ML-r²SCAN+rVV10 predicts that Pm-3m TbZn(100) on top of P4mm BaTiO3(100), lattice match 2 has a shortest interatomic distance across the interface of 2.3 Å. ML-r²SCAN+rVV10 predicts that P21/m HfSe3(10-1) on top of Fd-3m Y2Ti2O7(110) has a shortest interatomic distance across the interface of 2.0 Å. ML-r²SCAN+rVV10 predicts that Pnna GeAsSe(001) on P3221 SiO2(01-11) has a shortest interatomic distance across the interface of 2.1 Å. ML-r²SCAN+rVV10 gives Fm-3m Ir(111) on top of Cmcm ZrSi2(021), lattice match 4 a shortest interatomic distance across the interface of 2.2 Å. ML-r²SCAN+rVV10 gives I4/mmm BaO2(001) on top of P63/mmc MoSe2(0001) a shortest interatomic distance across the interface of 3.1 Å. ML-r²SCAN+rVV10 predicts that F-43m CdSe(100) on F-43m AlP(100) has a shortest interatomic distance across the interface of 2.4 Å. ML-r²SCAN+rVV10 gives R3m InSe(0001) on top of F-43m GaN(110) a shortest interatomic distance across the interface of 3.0 Å. ML-r²SCAN+rVV10 gives P4/nmm LaOF(100) on I23 Bi12GeO20(100) a shortest interatomic distance across the interface of 2.2 Å. ML-r²SCAN+rVV10 predicts that C2/m Pt3Si(110) on top of F-43m InSb(111)A has a shortest interatomic distance across the interface of 2.6 Å. ML-r²SCAN+rVV10 gives P63/mmc AuSn(0001) on top of Pa-3 PtAs2(110), lattice match 2 a shortest interatomic distance across the interface of 2.5 Å. ML-r²SCAN+rVV10 gives P3221 SiO2(01-11) on top of I-42d CuInS2(110) a shortest interatomic distance across the interface of 2.0 Å. ML-r²SCAN+rVV10 predicts that Cmmm Nb5B6(010) on top of I41/amd TiO2(112) has a shortest interatomic distance across the interface of 2.0 Å. ML-r²SCAN+rVV10 gives Pnma Co2Si(101) on top of Pm-3m K3AuO(110) a shortest interatomic distance across the interface of 2.4 Å. ML-r²SCAN+rVV10 predicts that Ibam Ba2ZnBi2(010) on top of Fd-3m Si(110), lattice match 2 has a shortest interatomic distance across the interface of 2.8 Å. ML-r²SCAN+rVV10 predicts that P42/mnm V8N(100) on top of P213 CoSi(110) has a shortest interatomic distance across the interface of 2.2 Å. ML-r²SCAN+rVV10 gives Pm-3m CoAl(111) on top of Fd-3m Ge(110) a shortest interatomic distance across the interface of 2.2 Å.